A fitted model's guesses

When a neutral B-site vacancy (V_{B}) in Mn3B4 [Immm, orthorhombic] (B-rich) is calculated with ML-r2SCAN, the formation enthalpy is 1.16 eV.
When AlN(10-10) contacted by CuAl2 is calculated with ML-r2SCAN with HSE06 band edges (remark: this method failed a lab check), the n-SBH is 2.55 eV.
When LiPbZrSbO6 [R3, rhombohedral] is calculated with ML-DD-RSH-CAM with spin-orbit coupling, the predicted band-gap energy is 4.98 eV.
We ran ML-r2SCAN+rVV10 on two-layer In2Si2Se5(SeH)4 (bulk space group 1) (remark: this method failed a lab check) and found that its interfacial work of separation is 0.254 J/m^2.
When CsAgIn2S4 [C2/c] (temperature: 300) is calculated with ML-r2SCAN, the κ_L (avg., isotopically pure, 300 K, r2SCAN-BTE) is 0.47 W m-1 K-1.
We ran ML-r2SCAN on Mg2SiS4 [Pnma, orthorhombic] and found that its κ_L (avg., isotopically pure, 300 K, r2SCAN-BTE) is 4.9 W m-1 K-1.
We ran ML-r2SCAN+U and HSE06 on ZnFe2F6 [P42/mnm] and found that its electronic dielectric constant is 2.35.
When the (110) surface of Mo5Ti [P4/mmm] is calculated with ML-r2SCAN, the electron work function is 4.57 eV.